Neural-network predictions for known or invented materials (not calculations):

[ML-HSE06] O₃PdSe [P2₁/m, No. 11], nitrogen replacing oxygen (remark: further charges may be stable): (0/-) CTL above the VBM = 1.46 eV
[ML-r²SCAN] AsGe₂N₅Zn [P2₁, No. 4], (001) surface: valence band maximum below the vacuum level = 5.96 eV
[ML-r2SCAN+rVV10] melt-quenched amorphous In₂O₃–La₂O₃ (72 mol% In₂O₃, 28 mol% La₂O₃) (remark: a learned potential made the glass): mass density = 6.64 g/cm³
[ML-r²SCAN] Ti9Fe7Ni3Au3 [Cmcm]: shear modulus of elasticity = 59 GPa